Estimated by a model fitted to DFT

estimated r2SCAN+rVV10 run on GeO2(100) [P42/mnm] on top of AuI(001) [P42/ncm] finished: work of separation per unit area = 0.21 J/m2